amorphous hafnium zirconium oxynitride (Zr/(Hf+Zr) = 0.35, N/(N+O) = 0.1)
functional: ML-r2SCAN+rVV10
remark: a learned potential made the glass
density: 8.21 g/cm³

amorphous Al0.51K0.31Si0.1La0.08O1.24
functional: ML-r2SCAN+rVV10
remark: a learned potential made the glass
density: 2.94 g/cm³

amorphous tantalum titanium boron oxynitride (Ti/(Ta+Ti+B) = 0.1, B/(Ta+Ti+B) = 0.08, N/(N+O) = 0.28)
functional: ML-r2SCAN+rVV10
remark: a learned potential made the glass
density: 7.71 g/cm³

amorphous Ta78B11Nb11 oxide
functional: ML-r2SCAN+rVV10
remark: a learned potential made the glass
density: 6.65 g/cm³